Neural-network predictions for real and hypothetical materials:

ML-r2SCAN meta-GGA gives C/Sc site exchange in C2 Sc2 Ti1 [P$\bar{3}$m1, trigonal] (charge: 0) a formation energy of a pair of neighbouring anti-site defects of 9.37 eV.

ML-r²SCAN+rVV10 predicts that a-S$_{48}$Te$_{40}$P$_{10}$Ge$_2$ (remark: a learned potential made the glass) has an energy of formation ΔE$_f$ of 0.02 eV/atom.